# A fitted model's guesses for materials that may not exist

With ML-r2SCAN, we obtain for HfCoZnAl (F-43m) a compression modulus of 139 GPa.

With ML-r2SCAN, we obtain for Mg4ZnSi2As4N2 (I212121) a compression modulus of 82 GPa.